Machine-learning estimates, not calculations

crystal  functional  remark  result
B-ended yttrium diboride (0001) (aluminium diboride type)–AgMg(110) interface  estimated r²SCAN+rVV10  this method has passed no lab check, and failed one on pairs that react  interfacial cleavage energy 3.39 J/m²
tetragonal BST50(110) [perovskite (100)] on a cubic lithium bromide (100) substrate  estimated r²SCAN+rVV10  -  work of separation (WoS) 0.95 J/m²